Estimates, from a fitted model

Columns: ML-estimated bulk modulus K [GPa]; ML-estimated total thermal conductivity [W/mK]; ML-estimated formation enthalpy [eV atom⁻¹]
Ca12AlPt7 | 56 14 -0.80
Tm2Hf3Si4 | 130 15 -0.9
Mn2Ge | 80 7.0 -0.18
Zn2PbO3 | 80 2.5 -1.5
R-3m Bi2Hg0.8Te0.95Se1.19 | 41 0.41 -0.23
Cs2O12Se3Sr2 | 30 1.1 -1.8
Be2Zn3Ga6Se14 | 54 3.2 -0.8
VAsPt | 170 3.6 -0.51
Tl2RuF6 | 27 1.0 -2.0
Cu6As | 120 32 -0.02
ClFeSe | 28 3.5 -0.72
Al2HgO4 | 180 4.6 -2.6
TeOs4P12 | 180 9 -0.52
K2YbInSi4O12 | 79 3.3 -3.0
SnB2 | 130 60 0.10
Sr2Zn4Ge2MoO12 | 100 1.6 -2.2